crystal & method & remark & hole barrier from the first layer into the second [eV] \\
\hline
In0.4375Ga0.5625As0.5625P0.4375/GaAs0.5625P0.4375 on In0.4375Ga0.5625P(001) & ML-HSE06 + SOC & this method failed a lab check & 0.07 \\